Surrogate-model predictions

Q: What does surrogate HSE give for an aluminum-for-silicon substitution neighboring an interstitial hydrogen atom in α-quartz SiO<sub>2</sub> in P3<sub>2</sub>21?
A: The pairing energy (positive means attraction) for E<sub>F</sub> = E<sub>v</sub> + E<sub>g</sub>/2 is 1.68 eV.

Task: estimate the surrogate HSE result for a phosphorus-for-oxygen substitution neighboring a zirconium-for-hafnium substitution in monoclinic HfO<sub>2</sub> in P2<sub>1</sub>/c.
Answer: pairing energy (positive means attraction) for P<sub>O</sub> (q = +5) + Zr<sub>Hf</sub> (q = 0) → (P<sub>O</sub>-Zr<sub>Hf</sub>) (q = +5) 0.07 eV

Task: estimate the surrogate HSE result for P on Ga's site next to Si on Ga's site in wurtzite GaN in P63mc.
Answer: pairing energy (positive means attraction) for P<sub>Ga</sub> (q = 0) + Si<sub>Ga</sub> (q = +1) → (P<sub>Ga</sub>-Si<sub>Ga</sub>) (q = +1) 0.33 eV

Task: estimate the surrogate HSE result for a sulfur-for-carbon substitution neighboring a tin-for-carbon substitution in 4H-SiC.
Answer: pairing energy (positive means attraction) for S<sub>C</sub> (q = +2) + Sn<sub>C</sub> (q = 0) → (S<sub>C</sub>-Sn<sub>C</sub>) (q = +2) -0.03 eV